formula & symmetry & method & reflectance (450 nm) [%] \\
\hline
Fe$_6$MnIr & Pmmn & ML-DFT (r2SCAN) & 53.8 \\
Y$_2$VCoAs$_2$O$_2$ & P$\bar{4}$m2 & ML-DFT (r2SCAN) & 33.4 \\
Sc$_6$Ag$_5$ & Immm & ML-DFT (r2SCAN) & 36.9 \\
La4ZnGa3Cu4Sn8 & I-4m2 & ML-DFT (r2SCAN) & 57.5 \\
Mg2AuPt & I4/mmm & ML-DFT (r2SCAN) & 70.6 \\
La$_2$ScPd$_3$Si$_4$ & P$\bar{4}$m2 & ML-DFT (r2SCAN) & 45.9 \\
Mn$_4$Co$_4$Rh$_4$SnSb$_3$ & P$\bar{4}$3m & ML-DFT (r2SCAN) & 47.5 \\
Zr$_6$Ni$_2$Pt & Immm & ML-DFT (r2SCAN) & 53.7 \\
Y$_2$RhZn & P4/mmm & ML-DFT (r2SCAN) & 38.9 \\
Sr8CuSi2 & C2/m & ML-DFT (r2SCAN) & 44.1 \\
Nb3Ni4Ge2Si2 & Immm & ML-DFT (r2SCAN) & 49.2 \\
Sc$_5$Zn$_4$Ga & P4/mmm & ML-DFT (r2SCAN) & 48.2 \\
Zr$_6$AgBi & Fmmm & ML-DFT (r2SCAN) & 52.0 \\
Rb$_3$Mn$_3$V$_2$N$_4$ & P$\bar{3}$m1 & ML-DFT (r2SCAN) & 32.4 \\
Zr$_2$Zn$_2$Sn & Cmmm & ML-DFT (r2SCAN) & 49.4 \\
Ca$_2$YZrAs$_4$ & P2/m & ML-DFT (r2SCAN) & 27.0 \\
Au$_6$Sn$_2$Bi & C2/m & ML-DFT (r2SCAN) & 69.7 \\
Ba$_2$Cu$_5$Al$_5$ & Amm2 & ML-DFT (r2SCAN) & 56.9 \\
MgRhCuAu & F-43m & ML-DFT (r2SCAN) & 53.1 \\
GaIrZn$_2$Al & R3 & ML-DFT (r2SCAN) & 51.2 \\
Cu$_2$ZnIn & P6/mmm & ML-DFT (r2SCAN) & 71.4 \\
YCoZn$_6$ & R$\bar{3}$m & ML-DFT (r2SCAN) & 55.7 \\
Sc$_2$InBi & Cmcm & ML-DFT (r2SCAN) & 46.0 \\
ErPtAs & F-43m & ML-DFT (r2SCAN) & 43.5 \\